ML-DFT (PBEsol) gives a neutral vacancy on the N sublattice in rhombohedral Hf6N9Sc (R-3, no. 148) (nitrogen-rich environment) a defect formation enthalpy ΔHf of 3.77 eV.

ML-DFT (r2SCAN) predicts that Ti0.39Sc0.36Si0.25O1.32N0.33 glass (remark: a learned potential made the glass) has a per-atom formation energy of -2.77 eV per atom.

an ML model of a dielectric-dependent hybrid+SOC predicts that the BaTi0.5Sn0.5O3/LaScO3 interface on a (001) SrHfO3 substrate (remark: this method failed a lab check) has a ΔEc (LaScO3 relative to BaSn0.5Ti0.5O3) of 1.63 eV.

ML-DFT (r2SCAN) gives the (0 0 1) face of tetragonal CaN5NbV2 (I-42m, no. 121) a WF of 2.61 eV.

ML-DFT (r2SCAN) gives tetragonal BaO7Pu2Rb2 (I4/mmm, no. 139) an electron band mass of 7.8 mₑ.

ML-r2SCAN with HSE06 band edges predicts that YIr2 on ZnSe(001) (remark: this method failed a lab check) has an Ec − EF at the interface of 0.71 eV.

ML-r2SCAN+rVV10 predicts that glassy AlPSiOxNy (Al:P:Si = 47:39:14, O:N = 69:31) (remark: a learned potential made the glass) has an energy of formation ΔEf of -2.27 eV per atom.

an ML model of a dielectric-dependent hybrid+SOC predicts that the K0.5Na0.5Ta0.25Nb0.75O3/SrSn0.25Hf0.75O3 interface on a (001) LaScO3 substrate (remark: this method failed a lab check) has a ΔEv (K0.5Na0.5Ta0.25Nb0.75O3 relative to SrHf0.75Sn0.25O3) of 0.72 eV.

ML-DD-RSH-CAM gives Cr on Sn's site in Zn2Sn2SbAs3 (C2) (remark: further charges may be stable) a transition level ε(0/+1) measured from the VBM of 0.01 eV.

ML-HSE06+SOC predicts that Al0.6875Ga0.3125As0.125P0.875/Al0.625Ga0.375As on GaP(001) (remark: this method failed a lab check) has a ΔEv (Al0.6875Ga0.3125As0.125P0.875 relative to Al0.625Ga0.375As) of -0.64 eV.

ML-DFT (r2SCAN) gives the Mo_Ge + Ge_Mo antisite pair in monoclinic Ca8Ge15MoO40 (Pm, no. 6) (charge: 0) a swap energy ΔE_swap for two nearby atoms of 0.07 eV.

ML-DFT (r2SCAN) gives Hf3In2Pt2 (C2/m) a shear modulus μ of 53 GPa.

ML-r2SCAN with HSE06's shift gives amorphous Mg53Y47 oxide (remark: a learned potential made the glass; this method failed a lab check) an estimated Eg (Tauc) of 4.93 eV.

an ML model of a dielectric-dependent hybrid+SOC predicts that the LaAlO3/LaScO3 interface on a (001) PrScO3 substrate (remark: this method failed a lab check) has a ΔEv (LaAlO3 relative to LaScO3) of 0.16 eV.

ML-DFT (r2SCAN) gives the (1 -2 1) face of triclinic Ba2NZn (P-1, no. 2) a surface energy per unit area of 0.35 J/m2.

ML-DFT (r2SCAN) predicts that rhombohedral AuRhSn3 (R3m, no. 160) has a Drude plasma energy ħΩ_p of 6.04 eV.

ML-PBEsol+SOC predicts that orthorhombic Cs5Sr (Cmmm, no. 65) has a bulk resistivity at room temperature of 26.3 μΩ-cm.

ML-DFT (r2SCAN) predicts that orthorhombic Hf2Ir2Nb2O20Te3 (Cmm2, no. 35) has an E_f of -2.00 eV per atom.

ML-r2SCAN+rVV10 predicts that the NdHg(111)/Sr2NI(10-14) interface, coincidence cell 2 (remark: this method failed a lab check) has a W_sep of 0.97 J/m2.

ML-hybrid DFT (HSE06) gives vanadium on the Cu site in sulvanite-type copper vanadium selenide (remark: further charges may be stable) a transition level ε(0/+1) measured from the VBM of 0.60 eV.

ML-DFT (r2SCAN) predicts that the (010) surface of Ca7In35Ga5FeRh18 (Cmm2) has a WF of 3.92 eV.

ML-r2SCAN+rVV10 with HSE06 band edges predicts that Cd-site Li in rhombohedral ordered Cd0.5Zn0.5Se (R3m, no. 160) (at the defect's most favorable μ limit) (remark: further charges may be stable) has a formation energy with the Fermi level at midgap of 0.09 eV.

ML-r2SCAN+rVV10 with HSE06 band edges gives a film of BaMg2As2(10-11) on Zr3GeO8(001) a ΔEv (BaMg2As2 relative to Zr3GeO8) of 4.07 eV.

ML-hybrid DFT (HSE06) gives Ta2O5-La2O3 glass (41 mol% La2O3, balance Ta2O5) (remark: a learned potential made the glass) an estimated band gap Eg including band-tail states of 4.94 eV.

ML-DFT (r2SCAN) gives a neutral vacancy on the O sublattice in tetragonal Ba2IInO3 (P4/nmm, no. 129) (oxygen-rich environment) a defect formation enthalpy ΔHf of 3.86 eV.

ML-r2SCAN+rVV10 predicts that Sr and Y on each other's sites in Sr2YGaTe5 (Cmc21) (charge: 0) has a swap energy ΔE_swap for two nearby atoms of 0.82 eV.

ML-r2SCAN with HSE06 band edges predicts that interstitial Ra in RaMg2S3 (R-3m) (in the growth that favours it most) (remark: further charges may be stable) has a formation energy with the Fermi level at midgap of 3.51 eV.

ML-hybrid DFT (HSE06) predicts that the (1 0 3) face of tetragonal BiO8TaTh2 (I-42m, no. 121) (from the bulk band edges) has an IP of 6.90 eV.

ML-r2SCAN+rVV10 with HSE06 band edges gives the Al3Sc(111)/Hf-ended SrHfO3(101) interface an Ec − EF at the interface of 2.01 eV.

ML-DFT (r2SCAN) gives orthorhombic Gd2HfMgO6 (Ibca, no. 73) a B0 of 147 GPa.

ML-hybrid DFT (HSE06) predicts that Sb-site C in trigonal Ga3O14SbSi2Sr3 (P321, no. 150) (remark: further charges may be stable) has an acceptor ionization energy (-1/0) of 1.91 eV.

ML-DFT (r2SCAN) predicts that cubic ordered Ti0.5Hf0.5O2 (F-43m, no. 216) has an electronic part of the relative permittivity at the r²SCAN level of 2.83.